Machine-learning estimates, not calculations

{"formula": "rock-salt TaC", "case": "Ge(Ta) diffusing via V(Ta)", "xc": "ML-estimated r2SCAN", "kinetic barrier to long-range diffusion [eV]": 4.43}
{"formula": "wurtzite ZnO", "case": "interstitial P atoms carrying total charge +1", "xc": "surrogate r2SCAN", "migration energy [eV]": 0.99}
{"formula": "cuprite Cu2O", "case": "interstitial Mo atoms in charge state +3", "xc": "ML-estimated r2SCAN", "kinetic barrier to long-range diffusion [eV]": 0.9}
{"formula": "SiC", "sg": "P63mc", "case": "interstitially diffusing Mo with charge +2, 4H", "xc": "surrogate r2SCAN", "hopping barrier for long-range diffusion [eV]": 3.03}
{"formula": "BN", "sg": "F-43m", "case": "Pd migration by the interstitial mechanism, zinc-blende, charge 0", "xc": "ML-r2SCAN", "long-range migration barrier [eV]": 0.98}
{"formula": "CdTe", "sg": "F-43m", "case": "migration of interstitial zirconium, zinc-blende, charge +1", "xc": "ML-r2SCAN", "migration barrier [eV]": 1.21}
{"formula": "Si2N2O", "sg": "Cmc21", "case": "Mn_i with charge +2, orthorhombic", "xc": "estimated HSE06", "migration energy [eV]": 0.42}
{"formula": "BeO", "case": "Hf in interstitial configuration in charge state +2, wurtzite", "xc": "ML-r2SCAN", "migration barrier [eV]": 1.88}
{"formula": "hafnium oxide HfO2", "sg": "Pca21", "case": "diffusion of interstitial vanadium, polar orthorhombic, charge state +1", "xc": "surrogate HSE06", "migration barrier [eV]": 2.46}
{"formula": "AlN", "sg": "P63mc", "case": "-1 state of Ga on the N site paired with a N vacancy, wurtzite", "xc": "ML-HSE06", "migration energy [eV]": 4.73}
{"formula": "GaN", "case": "diffusing Co interstitials in the 0 charge state, wurtzite", "xc": "ML-HSE06", "migration barrier [eV]": 0.73}
{"formula": "MoS2", "sg": "P63/mmc", "case": "interstitial W atom in charge state +6, bulk 2H", "xc": "ML-estimated HSE06", "migration barrier [eV]": 1.8}
{"formula": "Ge", "case": "Ru in interstitial configuration [0], diamond-cubic", "xc": "estimated r2SCAN", "migration energy [eV]": 0.78}
{"formula": "GeO2", "case": "diffusing B interstitials [+3], α-quartz", "xc": "estimated HSE06", "diffusion barrier [eV]": 0.9}
{"formula": "LaAlO3", "sg": "R-3c", "case": "interstitial Pd atom, q = +1, rhombohedral", "xc": "ML-estimated r2SCAN", "migration barrier [eV]": 1.74}
{"formula": "bixbyite Sc2O3", "case": "0 state of Ag on interstitial sites", "xc": "ML-r2SCAN", "migration barrier [eV]": 1.06}